Calculated results with some random noise added

2H-MoS2 (P63/mmc), Re on Mo's site next to a vacancy of Mo by approximate DFT-HSE06 => E_CBM - E(0/−) 1.19 eV